Compound, Functional, Remark, Work of separation [J m⁻²]
face-centered cubic Al(100) on a LaPd(010) [Cmcm] substrate, ML-r2SCAN+rVV10, this method failed a lab check, 2.04
"tetragonal BaHI(001) on a tetragonal ZnSiAs2(101) substrate, fit 2", ML-r2SCAN+rVV10, this method failed a lab check, 0.22
body-centered cubic W(100) on a hexagonal ZnO(0001)A substrate, ML-r2SCAN+rVV10, this method failed a lab check, 3.98
orthorhombic ZnSb(010) on a face-centered cubic Pt(100) substrate, ML-r2SCAN+rVV10, this method failed a lab check, 3.04
"tetragonal ScVO4(101) on a face-centered cubic Au(111) substrate, fit 2", ML-r2SCAN+rVV10, this method failed a lab check, 0.66
cubic SrTl(100) on a rhombohedral NaInSe2(10-14) substrate, ML-r2SCAN+rVV10, this method failed a lab check, 1.05
tetragonal W2B(101) on a monoclinic TiS3(10-1) substrate, ML-r2SCAN+rVV10, this method failed a lab check, 3.13
rhombohedral KLaO2(10-14) on a cubic YSb(100) substrate, ML-r2SCAN+rVV10, this method failed a lab check, 0.75
F-43m NbFeSb(110) on P-4m2 Ga2AsP(100) [zincblende (110)], ML-r2SCAN+rVV10, this method failed a lab check, 2.42
monoclinic BaBiO3(001) on an orthorhombic Ca2Si(001) substrate, ML-r2SCAN+rVV10, this method failed a lab check, 2.63
monoclinic Pd7Se2(001) on a hexagonal AlN(11-20) substrate, ML-r2SCAN+rVV10, this method failed a lab check, 1.85
"Pm-3m LuPd(110) on P63mc GaN(0001)A, fit 3", ML-r2SCAN+rVV10, this method failed a lab check, 3.07
B2 TbZn(110) on a cubic PbSe(100) substrate, ML-r2SCAN+rVV10, this method failed a lab check, 1.59
orthorhombic KAuO2(011) on a body-centered cubic Ta(110) substrate, ML-r2SCAN+rVV10, this method failed a lab check, 4.61
hexagonal Li3P(0001) on a tetragonal Ag4SiO4(101) substrate, ML-r2SCAN+rVV10, this method failed a lab check, 1.84
t-ZrO2(100) on a tetragonal SrWO4(112) substrate, ML-r2SCAN+rVV10, this method failed a lab check, 1.35
tetragonal Pd4Se(100) on a fcc Ni(111) substrate, ML-r2SCAN+rVV10, this method failed a lab check, 3.66
cubic C(111) on a trigonal CaI2(0001) substrate, ML-r2SCAN+rVV10, this method failed a lab check, 0.18
cubic TaIr3(100) on a SiO2(100) [P41212] substrate, ML-r2SCAN+rVV10, this method failed a lab check, 3.28
"zircon-type ZrSiO4(110) on a cubic BAs(110) substrate, fit 2", ML-r2SCAN+rVV10, this method failed a lab check, 0.93
"rhombohedral MoB2(01-12) on an α-CaF2(111) substrate, fit 2", ML-r2SCAN+rVV10, this method failed a lab check, 0.74
I4/mmm ZrAl3(001) on I4/mmm WSi2(110), ML-r2SCAN+rVV10, this method failed a lab check, 3.59
P63/mmc WSe2(0001) on P2/c InTaO4(110), ML-r2SCAN+rVV10, this method failed a lab check, 0.37
Fm-3m ZrN(100) on I41/a BaWO4(101), ML-r2SCAN+rVV10, this method failed a lab check, 0.63